{"compound": "Al₂₂.₄Mg₁₁Ti₄.₅Si₂.₉O₅₉.₃ glass", "method": "ML-r2SCAN", "remark": "a learned potential made the glass", "ΔEf [eV per atom]": -3.06}
{"compound": "UAg₂Rb₂Te₄ (130) surface", "space_group": "C2/m", "method": "ML-r²SCAN+rVV10", "surface energy per unit area [J/m^2]": 0.41}
{"compound": "Si₁₈.₇Sr₁₇.₈Sc₇O₃₈.₅N₁₈.₁ glass", "method": "ML-r2SCAN", "remark": "a learned potential made the glass", "ΔEf [eV per atom]": -2.59}
{"compound": "gallium-arsenic-selenium-sulfur glass (30 at.% Ga, 8 at.% As, 23 at.% Se and 39 at.% S)", "method": "ML-r²SCAN+rVV10", "remark": "a learned potential made the glass", "energy of formation [eV per atom]": -0.47}
{"compound": "Si0.25Ge0.65625Sn0.09375/Zn0.4375Mg0.5625S0.9375Te0.0625 on GaAs(110)", "method": "ML-HSE06 + SOC", "remark": "this method failed a lab check", "conduction-band edge of Zn₀.₄₃₇₅Mg₀.₅₆₂₅S₀.₉₃₇₅Te₀.₀₆₂₅ above that of Si₀.₂₅Ge₀.₆₅₆₂₅Sn₀.₀₉₃₇₅ [eV]": 0.29}
{"compound": "Zn₂RhCa", "space_group": "Pnma", "method": "ML-r2SCAN", "free-carrier plasma frequency [eV]": 3.66}
{"compound": "erbium(III) sulfide", "space_group": "Pnma", "system": "neutral vacant erbium site (VEr), Er-rich", "method": "ML-r²SCAN+rVV10", "E_form [eV]": 8.29}
{"compound": "LiBAs", "space_group": "P-3m1", "system": "As vacancy", "method": "ML-DD-RSH-CAM", "remark": "further charges may be stable", "(+/0) donor level above the valence band [eV]": 0.42}
{"compound": "MoZn₃N₄", "space_group": "P2₁", "method": "ML-r2SCAN", "heat of formation [eV per atom]": -0.32}
{"compound": "Ba₂S₂ (010) surface", "space_group": "Pbam", "method": "ML-r²SCAN+rVV10", "ionization potential [eV]": 4.12}
{"compound": "UTlKO₄ (110) surface", "space_group": "I4mm", "method": "an ML model of the study of adsorption in HSE06+D4 (starting from r²SCAN's structures)", "HSE06+D4 adsorption energy of fluorine [eV]": 0.43}
{"compound": "Ru₃Sc₂Si (0001) surface", "space_group": "R3̄m", "method": "an ML model of the study of adsorption in HSE06+D4 (starting from r²SCAN's structures)", "CO adsorption energy (HSE06+D4) [eV]": -2.82}
{"compound": "InY₅Te₄ (100) surface", "space_group": "I4/m", "method": "ML-r²SCAN+rVV10", "vacuum work function [eV]": 3.23}
{"compound": "zinc fluoride", "space_group": "R3̄m", "method": "ML-r²SCAN+rVV10", "average electron effective mass [m₀]": 0.46}
{"compound": "HfZn₂S₄", "space_group": "P3m1", "method": "ML-r²SCAN+rVV10", "heat of formation [eV per atom]": -1.25}
{"compound": "LiPb(112̄0)/Ba₂SnO₄(001)", "method": "ML-r²SCAN+rVV10", "remark": "this method failed a lab check", "W_sep [J/m^2]": 0.73}